# Values estimated by a neural network for possibly hypothetical materials (not first-principles results)

formula; space group; system; method; remark; result
As2 S8 Si1 Sr1; Fddd, No. 70; (011) surface plane, from the bulk band edges; ML-r2SCAN; -; ionization potential 6.38 eV
Ni (100)/single-layer HfSe2 contact; -; -; ML-r2SCAN+rVV10; -; unrelaxed work of separation 1.34 J/m²
Hg4 Mg2 Re9 Tc3; Fmm2, No. 42; -; ML-r2SCAN; -; shear modulus 59 GPa
film of In (101) on YAlO3 (001); -; -; ML-r2SCAN+rVV10 with HSE06 band edges; -; electron barrier 3.24 eV
Cr (110)/single-layer phosphorene contact; -; -; ML-r2SCAN+rVV10 with HSE06 band edges; this method failed a lab check; electron barrier 0.63 eV
film of Pd (001) on Mg2SiO4 (100); -; -; ML-r2SCAN+rVV10 with HSE06 band edges; -; electron barrier 3.99 eV
Fm-3m PbS(100) on Fm-3m Rb2O(111); -; -; ML-r2SCAN+rVV10; this method failed a lab check; work of separation 0.34 J/m²
Y8Al7InSe24; I41/amd; (001) surface; ML-r2SCAN+rVV10; -; ionization potential 5.93 eV